Estimated by a model fitted to DFT

Pm-3m ScRh3(100) on P-3m1 AgScSe2(10-14)
functional: ML-r²SCAN+rVV10
remark: this method failed a lab check: work of separation
work of separation W_sep: 2.46 J/m^2

hexagonal Co (10-10)/tetragonal MoSi2 (001) junction
functional: ML-r²SCAN+rVV10
work of separation W_sep: 3.93 J/m^2

CsCl-type NdHg (100)/orthorhombic SrHfO3 (010) junction
functional: ML-r²SCAN+rVV10
remark: this method failed a lab check: work of separation
work of separation W_sep: 1.65 J/m^2

ε-ZnO2H2 (010)/rhombohedral CaCO3 (10-14) junction
functional: ML-r²SCAN+rVV10
work of separation W_sep: 1.07 J/m^2

orthorhombic YGe (010)/tetragonal YPO4 (100) junction
functional: ML-r²SCAN+rVV10
remark: this method failed a lab check: work of separation
work of separation W_sep: 0.97 J/m^2

P4/nmm LaOCl(001) on F-43m LiZnP(110)
functional: ML-r²SCAN+rVV10
work of separation W_sep: 0.29 J/m^2

bcc Mo (110)/cubic SrPd2 (100) junction
functional: ML-r²SCAN+rVV10
work of separation W_sep: 3.04 J/m^2

cubic NaBr (100)/cubic Ar (100) junction
functional: ML-r²SCAN+rVV10
work of separation W_sep: 0.09 J/m^2

Cmc21 K2S3(010) on P21/m TiS3(001)
functional: ML-r²SCAN+rVV10
work of separation W_sep: 0.43 J/m^2

δ-Ni2Si (001)/hexagonal AlN (10-10) junction
functional: ML-r²SCAN+rVV10
remark: this method failed a lab check: work of separation
work of separation W_sep: 2.76 J/m^2

Pm-3m Cu3Au(110) on Pnnm RuP2(010)
functional: ML-r²SCAN+rVV10
remark: this method failed a lab check: work of separation
work of separation W_sep: 2.37 J/m^2

hcp Lu (10-11)/orthorhombic CaSO4 (001) junction
functional: ML-r²SCAN+rVV10
remark: this method failed a lab check: work of separation
work of separation W_sep: 0.94 J/m^2

Pnma Ni3B(001) on Cmcm TaB(010)
functional: ML-r²SCAN+rVV10
work of separation W_sep: 5.77 J/m^2

Fm-3m Al(110) on Fm-3m BaSe(100)
functional: ML-r²SCAN+rVV10
remark: this method failed a lab check: work of separation
work of separation W_sep: 0.51 J/m^2

bcc K (111)/rhombohedral KLaO2 (0001) junction
functional: ML-r²SCAN+rVV10
remark: this method failed a lab check: work of separation
work of separation W_sep: 0.38 J/m^2

orthorhombic Cr3C2 (001)/defect chalcopyrite ZnAl2Se4 (100) junction
functional: ML-r²SCAN+rVV10
remark: this method failed a lab check: work of separation
work of separation W_sep: 1.59 J/m^2

tetragonal Sn (100)/rhombohedral Sb (01-15) junction
functional: ML-r²SCAN+rVV10
work of separation W_sep: 0.61 J/m^2

trigonal ZrTe2 (0001)/cubic DyH2 (111) junction
functional: ML-r²SCAN+rVV10
work of separation W_sep: 0.98 J/m^2

tetragonal Sn (110)/cubic ScAl3 (100) junction
functional: ML-r²SCAN+rVV10
work of separation W_sep: 1.75 J/m^2

Pm-3m TmIn3(111) on P63/mmc Ru(0001)
functional: ML-r²SCAN+rVV10
work of separation W_sep: 3.27 J/m^2

orthorhombic Ni2Ge (100)/antiperovskite Sr3BiN (100) junction
functional: ML-r²SCAN+rVV10
remark: this method failed a lab check: work of separation
work of separation W_sep: 1.55 J/m^2

P6/mmm TiB2(0001) on Fdd2 PtF4(100)
functional: ML-r²SCAN+rVV10
remark: this method failed a lab check: work of separation
work of separation W_sep: 6.88 J/m^2

cubic Ag2O (100)/cubic CsPbF3 (110) junction
functional: ML-r²SCAN+rVV10
work of separation W_sep: 0.75 J/m^2

Pmmn Ag3Sn(100) on P63/mmc Ti(0001)
functional: ML-r²SCAN+rVV10
work of separation W_sep: 3.16 J/m^2